# Estimates from a network trained on simulations for materials that may not exist (not simulated directly)

ScP/Ge(110) interface by ML-r²SCAN with HSE06 band edges (remark: this method failed a lab check) → n-type SBH 0.5 eV
Ti3Ga/GaN(000-1) interface by ML-r²SCAN with HSE06 band edges (remark: this method failed a lab check) → n-type SBH 0.3 eV
ZrGa/In2AsP(001) interface by ML-r²SCAN with HSE06 band edges (remark: this method failed a lab check) → n-type SBH -0.1 eV
YPt2/AlN(10-10) interface by ML-r²SCAN with HSE06 band edges (remark: this method failed a lab check) → n-type SBH 3.1 eV
AuCu3 on BP(110) by ML-r²SCAN with HSE06 band edges (remark: this method failed a lab check) → n-type SBH 1.3 eV
MgB2/F-terminated diamond(110) interface by ML-r²SCAN with HSE06 band edges (remark: this method failed a lab check) → n-type SBH 1.0 eV
VPt3/AlSb(001) interface by ML-r²SCAN with HSE06 band edges (remark: this method failed a lab check) → n-type SBH 1.1 eV
WN/InGaAs2(110) interface by ML-r²SCAN with HSE06 band edges (remark: this method failed a lab check) → n-type SBH -0.3 eV
NbB on InAs(001) by ML-r²SCAN with HSE06 band edges (remark: this method failed a lab check) → n-type SBH -0.3 eV
Zr3Ga2/Ge(111) interface by ML-r²SCAN with HSE06 band edges (remark: this method failed a lab check) → n-type SBH 0.5 eV
Ca2In on O-terminated diamond(111) by ML-r²SCAN with HSE06 band edges (remark: this method failed a lab check) → n-type SBH 4.4 eV
Zr2Pd on 4H-SiC(0001) by ML-r²SCAN with HSE06 band edges (remark: this method failed a lab check) → n-type SBH 1.1 eV
Ti2Pd3/AlN(0001) interface by ML-r²SCAN with HSE06 band edges (remark: this method failed a lab check) → n-type SBH 2.9 eV
YSe on AlGaN2(10-10) by ML-r²SCAN with HSE06 band edges (remark: this method failed a lab check) → n-type SBH 1.6 eV
ScRh/GaN(0001) interface by ML-r²SCAN with HSE06 band edges (remark: this method failed a lab check) → n-type SBH 0.7 eV
Pt3Pb/c-BN(001) interface by ML-r²SCAN with HSE06 band edges (remark: this method failed a lab check) → n-type SBH 3.5 eV
V3B2 on F-terminated diamond(001) by ML-r²SCAN with HSE06 band edges (remark: this method failed a lab check) → n-type SBH 0.9 eV
ScGa3/β-Ga2O3(-201) interface by ML-r²SCAN with HSE06 band edges (remark: this method failed a lab check) → n-type SBH -0.2 eV
PdSb on 4H-SiC(0001) by ML-r²SCAN with HSE06 band edges (remark: this method failed a lab check) → n-type SBH 1.4 eV
MoN on Ga2AsSb(001) by ML-r²SCAN with HSE06 band edges (remark: this method failed a lab check) → n-type SBH 0.2 eV
HfPd3/ZnO(0001) interface by ML-r²SCAN with HSE06 band edges (remark: this method failed a lab check) → n-type SBH -0.5 eV
Lu3Si5/4H-SiC(000-1) interface by ML-r²SCAN with HSE06 band edges (remark: this method failed a lab check) → n-type SBH 1.8 eV
VGe2 on GaN(10-10) by ML-r²SCAN with HSE06 band edges (remark: this method failed a lab check) → n-type SBH 0.7 eV
VIr3/O-terminated diamond(001) interface by ML-r²SCAN with HSE06 band edges (remark: this method failed a lab check) → n-type SBH 3.3 eV